Neural-network predictions for materials that may not exist (not simulated directly):

- a-Cu₈₇La₁₃: ML-r2SCAN meta-GGA (remark: a learned potential made the glass) formation energy E_f 0.0 eV per atom
- amorphous Si33B25W26Zr16 oxynitride with 45% N: ML-r2SCAN+rVV10 (remark: a learned potential made the glass) formation energy E_f -1.9 eV per atom
- non-crystalline 44.7Nb₂O₅·38.8P₂O₅·10.7Ta₂O₅·5.8TiO₂: ML-r2SCAN+rVV10 (remark: a learned potential made the glass) formation energy E_f -2.7 eV per atom
- a-Co₅₃Zr₁₄B₃₃: ML-r2SCAN meta-GGA (remark: a learned potential made the glass) formation energy E_f -0.2 eV per atom
- non-crystalline (SiO₂)₀.₉₀₇(Al₂O₃)₀.₀₆₆(Na₂O)₀.₀₂₇: ML-r2SCAN+rVV10 (remark: a learned potential made the glass) formation energy E_f -3.0 eV per atom
- a-Co₇₂Y₂₈: ML-r2SCAN meta-GGA (remark: a learned potential made the glass) formation energy E_f 0.0 eV per atom
- non-crystalline (MgO)₀.₅₁(SrO)₀.₄₉: ML-r2SCAN+rVV10 (remark: a learned potential made the glass) formation energy E_f -2.9 eV per atom
- amorphous Zn62Sn23Ga15 oxide: ML-r2SCAN+rVV10 (remark: a learned potential made the glass) formation energy E_f -1.7 eV per atom
- a-Nb₇₂Ni₇B₂₁: ML-r2SCAN meta-GGA (remark: a learned potential made the glass) formation energy E_f -0.1 eV per atom
- non-crystalline 79.1TiO₂·13Al₂O₃·7.9ZnO: ML-r2SCAN+rVV10 (remark: a learned potential made the glass) formation energy E_f -3.2 eV per atom
- non-crystalline (ZrO₂)₀.₄₉(HfO₂)₀.₃(TiO₂)₀.₂₁: ML-r2SCAN+rVV10 (remark: a learned potential made the glass) formation energy E_f -3.6 eV per atom
- non-crystalline Bi₀.₇₃La₀.₂₇O₁.₁₈₆N₀.₂₀₉: ML-r2SCAN+rVV10 (remark: a learned potential made the glass) formation energy E_f -1.8 eV per atom